## AlGaP (Al fraction 0.0625)/GaAsSb (Sb fraction 0.5) heterostructure, strained to GaAs (001)
ML-HSE06+SOC results
remark: this method failed a lab check
hole barrier from the first layer into the second: -0.95 eV

## Ba6Sb3P (P21/c), (100) surface, from the bulk band edges
ML-HSE06 hybrid DFT results
ionization energy: 3.14 eV

## Ga₀.₂₄Se₀.₃₁S₀.₄₅ glass
ML-r2SCAN+rVV10 results
remark: a learned potential made the glass
Young's modulus: 21.6 GPa

## HgMgTe (Hg fraction 0.625)/CdMgTe (Cd fraction 0.625) heterostructure, strained to CdTe (001)
ML-HSE06+SOC results
remark: this method failed a lab check
electron barrier from the first layer into the second: 0.78 eV

## rhombohedral LuAgSe₂ (#166)
ML-r2SCAN meta-GGA results
remark: without LO-TO splitting
top optical phonon: 187 cm-1

## InAs/In₀.₅Al₀.₅As₀.₅Sb₀.₅ heterostructure, strained to GaSb (001)
ML-HSE06+SOC results
remark: this method failed a lab check
hole barrier from the first layer into the second: -0.12 eV

## triclinic SbLaS₅ (#1)
ML-r2SCAN and r2SCAN+rVV10 results
static permittivity: 14.9

## orthorhombic PdPtZn (#38), neutral Zn vacancy, Zn-rich
ML-r2SCAN meta-GGA results
defect formation energy: 2.25 eV

## VZn₃/Si(001) contact, with As segregation
ML-r2SCAN meta-GGA results
interface energy: 0.85 J/m²

## α-W(111) grown on InPO₄(011)
ML-r2SCAN+rVV10 results
remark: this method failed a lab check
work of separation: 2.32 J/m²

## baghdadite (Ca₃ZrSi₂O₉), Mn substituting for Zr
ML-HSE06 hybrid DFT results
remark: further charges may be stable
transition level above valence band (+1/0): 0.51 eV

## monoclinic Mo₃Rh₂ (#12)
ML-rev-vdW-DF2 results
energy of formation: -0.08 eV/atom

## monoclinic Mo₃N₄ (#12)
ML-r2SCAN meta-GGA results
shear modulus: 184 GPa

## Ca2Ge2Bi (P4/mbm)
ML-r2SCAN+rVV10 results
plasma frequency: 3.91 eV

## orthorhombic Ca₃CP₄ (#62)
ML-r2SCAN meta-GGA results
shear modulus: 33.1 GPa

## orthorhombic AsZnInS₄ (#74)
ML-r2SCAN meta-GGA results
hole mass: 0.77 m_e

## As₀.₁₇Sb₀.₁₆Te₀.₆₇ glass
ML-r2SCAN+D3 results
remark: a learned potential made the glass
formation energy: 0.07 eV/atom

## rhombohedral Ag₂Ca(SO₄)₂ (#166)
ML-r2SCAN meta-GGA results
predicted band gap: 3.23 eV

## rhombohedral RbTaO₃ (123̄2) surface (#167)
ML-r2SCAN meta-GGA results
surface energy: 0.70 J/m2

## triclinic CsNaGaSi₂ (#2), vacancy-mediated Ga self-diffusion, ion charge: 2, path: the easiest
ML-r2SCAN on a learned potential's paths results
migration barrier: 1.12 eV

## La₀.₅₉Hf₀.₃Si₀.₁₁O₁.₇₀₅ glass
ML-r2SCAN+rVV10 results
remark: a learned potential made the glass
Young's modulus: 93 GPa

## Y4PTe3 (Cmmm)
ML-r2SCAN+rVV10 results
shear modulus: 41.5 GPa

## SrHf₀.₇₅Ti₀.₂₅O₃/CaZrO₃ heterostructure, strained to BaGeO₃ (001)
an ML model of a dielectric-dependent hybrid+SOC results
remark: this method failed a lab check
electron barrier from the first layer into the second: 1.07 eV

## amorphous La81Al19 oxynitride with 66% N
ML-r2SCAN+rVV10 results
remark: a learned potential made the glass
density: 5.83 g/cm³

## Ge₀.₂Se₀.₃₈S₀.₄₂ glass
ML-r2SCAN meta-GGA results
remark: a learned potential made the glass
static dielectric constant: 6.25

## Ti₃Cu/a-SiO₂
ML-r2SCAN meta-GGA results
remark: a learned potential made the glass; this method failed a lab check
effective work function: 3.83 eV

## monoclinic FeCoAl₃ (#15)
ML-r2SCAN meta-GGA results
predicted band gap: 0.00 eV

## La₂BiO₂(101) grown on AgCd₂GaS₄(110)
ML-r2SCAN+rVV10 results
remark: this method failed a lab check
work of separation: 0.92 J/m²

## LaInO₃(010) with a Zn(0001) overlayer
ML-r2SCAN+rVV10 results
remark: this method failed a lab check
work of separation: 1.84 J/m²

## monoclinic KSi₂VO₆ (#15)
ML-HSE06 hybrid DFT results
predicted band gap: 3.41 eV

## orthorhombic BiGaSe₃ (#40)
ML-r2SCAN and r2SCAN+rVV10 results
electronic permittivity: 8.5

## triclinic BiTi₃S₆ (#2)
ML-r2SCAN meta-GGA results
bulk modulus: 48.1 GPa